Surrogate-model predictions

compound; symmetry; system; method; result
Ge; Fd-3m; Co migration by the interstitial mechanism, diamond-cubic, charge 0; ML-estimated r2SCAN; migration barrier 0.13 eV
ZnS; F-43m; Hf migration by the interstitial mechanism, zinc-blende, charge +2; estimated HSE06; migration energy 1.4 eV
GaSb; -; W_Ga-V_Ga pair carrying total charge -2, zinc-blende; estimated r2SCAN; migration barrier 1.96 eV
ZnO; P63mc; P migration by the vacancy mechanism, wurtzite, on O's site, paired with a vacancy of O, charge +1; ML-predicted HSE06; migration enthalpy 1.81 eV
MgO; -; +1 state of the P interstitial, rock-salt; ML-estimated r2SCAN; migration barrier 1.36 eV
ZnSe; F-43m; titanium migration by the vacancy mechanism, zinc-blende, on Zn's site, paired with a vacancy of Zn, charge -1; ML-estimated HSE06; migration barrier 1.59 eV
quartz-type GeO2; -; mobile interstitial N, q = +1; ML-HSE06; activation energy for migration 1.6 eV
LaAlO3; -; interstitial Zr atom carrying total charge +4, rhombohedral; surrogate r2SCAN; hopping barrier for long-range diffusion 2.95 eV
SnO; -; Ta interstitial with charge +1, tetragonal; ML-estimated HSE06; migration barrier 1.25 eV
CaF2; Fm-3m; Ni on interstitial sites carrying total charge +1, fluorite-type; ML-predicted r2SCAN; hopping barrier for long-range diffusion 1.52 eV
4H-SiC; -; Ta_Si–V_Si complex, q = +1; ML-estimated r2SCAN; migration barrier 5.67 eV
BeO; -; interstitial Ru [+1], wurtzite; ML-estimated r2SCAN; kinetic barrier to long-range diffusion 1.57 eV